# Output of a DFT surrogate for real and hypothetical materials

Calculations on glassy Ge33As19Te48 with ML-r2SCAN+D3 (remark: a learned potential made the glass) yield an estimated band gap excluding tail states of 0.98 eV. With ML-r2SCAN, we obtain for a-Fe73P12W12Ta3 (remark: a learned potential made the glass) an energy of formation ΔEf of 0.06 eV per atom. With an ML model of a dielectric-dependent hybrid + spin-orbit coupling, we obtain for a SrHfO3/LaScO3 heterostructure on a (001) SrSnO3 substrate (remark: this method failed a lab check) a valence band lineup (SrHfO3 measured from LaScO3) of -0.52 eV. With ML-HSE06, we obtain for the (213) surface of MgZrN2 (I41/amd) (from the bulk band edges) an E_vac − E_VBM of 4.58 eV. Calculations on Sr15Er2Ge3S20 (C2221) with ML-r2SCAN+rVV10 yield a mh of 1.27 m₀. Calculations on C6H6I2N2O (P-1) with ML-r2SCAN+rVV10 yield a heat of formation of -0.09 eV per atom. With ML-r2SCAN, we obtain for Sn5H8I2 (P212121) a heat of formation of -0.05 eV per atom. Calculations on an In0.5625Al0.4375As0.1875P0.75Sb0.0625/Ga0.4375In0.5625As heterostructure on a (001) GaAs substrate with ML-HSE06 + spin-orbit coupling (remark: this method failed a lab check) yield a valence band lineup (In0.5625Al0.4375As0.1875P0.75Sb0.0625 measured from In0.5625Ga0.4375As) of -0.48 eV. With ML-r2SCAN, we obtain for the (110) surface plane of monoclinic MgLaYSiO6 (P2/c) a surface energy γ of 1.33 J/m2. With ML-r2SCAN+rVV10 with HSE06 band edges, we obtain for SrZnO2(001) (Pnma) grown on RbDyO2(0001) (R-3m), lattice match 2 (remark: 4f levels left out) a valence band lineup (SrZnO2 measured from RbDyO2) of -3.05 eV. With ML-r2SCAN, we obtain for C12H17BO4S (P-1) an estimated VBM–CBM gap of 3.84 eV. With ML-r2SCAN, we obtain for orthorhombic Zn2Sc2Hf3Er2Si6 (Pmc2_1) a heat of formation of -0.77 eV per atom. Calculations on hexagonal CuAg3 (P-6m2) with ML-r2SCAN yield a room-temperature resistivity of 2.97 micro-ohm cm. With ML-r2SCAN+U, we obtain for monoclinic Ta4Cu2O11 (C2/m) an electron effective mass m* of 1.27 m₀. Calculations on hexagonal ZnPtHf (P-62m) with ML-r2SCAN yield a shear elastic modulus of 50 GPa. Calculations on a neutral vacant lithium site (Va_Li) in monoclinic Pb4(CO3)Cl6·Li2O (P2_1/m) (lithium-rich environment) with ML-r2SCAN+rVV10 yield a formation enthalpy of 4.61 eV. With ML-r2SCAN, we obtain for triclinic Au4Sm7YO18 (P1) a K0 of 144 GPa. With ML-r2SCAN+rVV10, we obtain for a film of Pd4Se(001) (P-42_1c) on Au(111) (Fm-3m) (remark: this method failed a lab check) an interfacial work of separation of 2.83 J/m2. Calculations on P-42m AgIn5Se8(001) on P-4m2 InGaAs2(100) [zincblende (110)], fit 2 with ML-r2SCAN+rVV10 with HSE06 band edges yield a valence band lineup (AgIn5Se8 measured from InGaAs2) of -0.75 eV. Calculations on the (10-10) surface plane of hexagonal Hg3Cr (P6_3/mmc) with ML-BEEF-vdW, on RPBE's structures yield a ΔE_CO* (BEEF-vdW) of -0.43 eV. Calculations on tetragonal InGaPdY (I-4) with ML-r2SCAN yield an estimated VBM–CBM gap of 0.00 eV. With ML-r2SCAN+rVV10 with HSE06 band edges, we obtain for CaMg2N2(0001) (P-3m1) contacted by Mo5Si3(101) (I4/mcm) (remark: this method failed a lab check) an Ec − EF at the interface of 1.77 eV. With ML-r2SCAN, we obtain for AgScS2 (I-42d) a mh of 2.39 m₀. With ML-r2SCAN, we obtain for SrCuSi2 (P21/m) a K0 of 77 GPa.